# Properties predicted by machine learning for materials that may not exist (not first-principles results)

* ILaO [Imm2]: ML-r²SCAN+rVV10 effective mass of a hole (m*h) 1.3 mₑ
* Br5MgRbSr [C2/c]: ML-r²SCAN+rVV10 effective mass of a hole (m*h) 4 mₑ
* BiCaO6Re [P2_1]: ML-DFT (r2SCAN) effective mass of a hole (m*h) 4 mₑ
* Mn2O8Sr3 [P6_3/mmc]: ML-r²SCAN+U effective mass of a hole (m*h) 5 mₑ
* C15H16N2OS [P2_1]: ML-r²SCAN+rVV10 effective mass of a hole (m*h) 9 mₑ
* C13H20O5 [P2_1]: ML-r²SCAN+rVV10 effective mass of a hole (m*h) 13 mₑ
* I6MgRbV [C2]: ML-r²SCAN+U+rVV10 effective mass of a hole (m*h) 3.0 mₑ
* Br7Nb3Zr [P3m1]: ML-r²SCAN+rVV10 effective mass of a hole (m*h) 4 mₑ